Rough figures, taken from calculations and perturbed at random

According to approximate HSE06, a complex of the O-on-N substitution and one Sc atom in place of a host Ga atom at nearest-neighbour separation in wurtzite GaN has a defect-pair binding energy for O_N(+1) + Sc_Ga(0) → O_N–Sc_Ga(+1) of 0.77 eV.